ML estimates for materials that may not exist (not calculations):

ML-DFT-r2SCAN run on Ag₂Ga₃Sc₅ (Cmcm, no. 63) finished: r2SCAN plasma frequency = 2.19 eV
ML-DFT-r2SCAN run on a-Si₀.₆₈Sc₀.₂₁La₀.₁₁Ox (remark: a learned potential made the glass) finished: ΔEf = -3.16 eV/atom
ML-r2SCAN with HSE06's shift run on a-Sr–Ge–As–S (22 at.% Sr, 12 at.% Ge, 50 at.% As and 16 at.% S) (remark: a learned potential made the glass; this method failed a lab check) finished: predicted Tauc band gap = 1.50 eV
ML-r2SCAN+U run on LTO La₂NiO₄, V_Ni⁰ center, Ni-rich conditions finished: formation enthalpy = 2.89 eV
ML-r2SCAN+rVV10 run on film of tetragonal Sr₂Nb₅O₉(001) on tetragonal BaTiO₃(210) (remark: this method failed a lab check) finished: work of separation W_sep = 2.01 J/m2
ML-DFT-r2SCAN run on half-Heusler GdPtSb, (100) surface plane finished: valence band maximum below the vacuum level = 3.80 eV
ML-r2SCAN+rVV10 run on BaGeMgO₇SiSr (P2₁, no. 4) finished: modulus of rigidity (G) = 41.2 GPa
ML-DFT-r2SCAN run on Cs₂MnN (I4/mcm, no. 140) finished: predicted energy gap = 0.00 eV
ML-DFT-r2SCAN run on GaNpPdY (F4̄3m, no. 216) finished: plasma energy = 3.47 eV
ML-DFT-r2SCAN run on GaIr₃La₄ (Pmm2, no. 25) finished: modulus of rigidity (G) = 17.8 GPa
ML-DFT-r2SCAN run on KSrGaSi2O7 (Pmn21) finished: effective mass of holes = 8.0 m_0
ML-r2SCAN+rVV10 run on monolayer MoSSe (Se side down) on TaC(100) finished: unrelaxed interfacial cleavage energy = 0.64 J/m2